Approximate values from a learned model for materials that may not exist (not simulated directly)

Calculations on monoclinic MgBeSnSiN4 [Pc] with ML-r2SCAN meta-GGA yield an effective hole mass of 1.59 m_0.
Calculations on monoclinic Na3PbF7 [Cm] with ML-r2SCAN meta-GGA yield an effective hole mass of 10.3 m_0.
With ML-r2SCAN meta-GGA, we obtain for LiY3GeS7 [P63] an effective hole mass of 1.25 m_0.
With ML-r2SCAN meta-GGA, we obtain for monoclinic Tl2NiO6 [P2_1/c] an effective hole mass of 4.3 m_0.
Calculations on orthorhombic TcO3Cl [P2_12_12_1] with ML-r²SCAN+rVV10 yield an effective hole mass of 9.3 m_0.
Calculations on TlAgCeCl6 [P-31c] with ML-r²SCAN+rVV10 yield an effective hole mass of 2.97 m_0.
With ML-r²SCAN+rVV10, we obtain for monoclinic SrPb5Se6 [C2/m] an effective hole mass of 0.240 m_0.
With ML-r2SCAN meta-GGA, we obtain for Sr3Si3Ir2WO13 [P-3m1] an effective hole mass of 3.17 m_0.